# Estimates from a network trained on simulations for materials that may not exist

ML-r2SCAN+rVV10 predicts that cubic SrPd2(100) on an orthorhombic InS(010) substrate, fit 4 (remark: this method failed a lab check) has a work of separation W_sep of 1.92 J/m².